Estimates from a network trained on simulations for known or invented materials:

At the ML-r2SCAN+rVV10 level, BaLa2Te4 (#62) shows a predicted least direct gap with spin-orbit coupling of 1.09 eV. According to ML-r2SCAN+rVV10, I41md NbAs(001) on P63/mmc Ta4AlC3(0001) has a contact potential of -0.76 eV.